Estimated by a model fitted to DFT

estimated DFT-HSE06 run on 4H-SiC [P63mc], Pt on Si's site next to interstitial H finished: pairing energy ((Pt_{Si}-H_{i})^{+} formed from Pt_{Si}^{0} + H_{i}^{+}, positive means attraction) = 1.07 eV
ML-estimated DFT-HSE06 run on polar orthorhombic HfO2 [Pca21], yttrium replacing hafnium neighboring the oxygen self-interstitial finished: pairing energy ((Y_{Hf}-O_{i})^{-} formed from Y_{Hf}^{-} + O_{i}^{0}, positive means attraction) = 0.3 eV
ML-DFT-HSE06 run on α-Al2O3 [R-3c], N on O's site next to Sn on Al's site (remark: shallow levels aren't counted) finished: trap level Et − Ev (4+/2+) = 0.52 eV